Estimates, from a fitted model

ML-estimated energy gap [eV]:
Hg0.96Cr0.04BrCl: 3.13
MnAgS2O8: 2.25
KCa4(GaO3)3: 4.67
HgAl2Te4: 1.79
Cs2AgBiBr4.2I1.8: 2.17
CdKS6Sc3: 2.25
B6H6N0.96S0.04O6: 5.58
AgAsPbSe3: 1.28
CaAl4Te6S: 2.34
Mg2SnGeP4: 1.98
Ba2CuO2Cl2: 2.08
TlNa0.9Cu5.1S4 [I4/mmm]: 1.11
Ba3Ti2S5F4 [I4/mmm]: 1.75
Na2FAsCl6: 2.89
Rb0.7Li1.3MnO3: 1.76
Al4Ge3: 0.79